Estimated by a model fitted to DFT

compound, theory, remark, work of separation [J/m²]
YB₄(001) grown on ScN(100), surrogate r²SCAN+rVV10, this method failed a lab check: work of separation, 2.65